Surrogate-model predictions

| Crystal | Space group | Case | Functional | Remark | Result |
|---|---|---|---|---|---|
| monoclinic HfO2 | P21/c | Cd on Hf's site next to a vacancy of O | ML-estimated HSE06 hybrid DFT | shallow levels aren't counted | (0/2−) level relative to the valence band maximum 4.2 eV |
| 4H-silicon carbide | - | (Sc_Si–Te_C) defect complex | ML-estimated HSE06 hybrid DFT | shallow levels aren't counted | (+/−) level relative to the valence band maximum 2.86 eV |
| α-quartz silica | P3_221, No. 154 | (C_Si–Li_i) defect complex | estimated HSE06 hybrid DFT | shallow levels aren't counted | (0/−) level relative to the valence band maximum 5.82 eV |
| β-Ga2O3 | C2/m | Mo on Ga's site next to Nb on Ga's site | estimated HSE06 hybrid DFT | shallow levels aren't counted | (+/0) level relative to the valence band maximum 3.65 eV |
| alpha-Al2O3 | R-3c | Cu on Al's site next to interstitial N | estimated HSE06 hybrid DFT | shallow levels aren't counted | (2+/+) level relative to the valence band maximum 0.95 eV |
| diamond cubic silicon | - | (Mn_i–N_i) defect complex | surrogate HSE06 hybrid DFT | shallow levels aren't counted | (+/0) level relative to the valence band maximum 0.6 eV |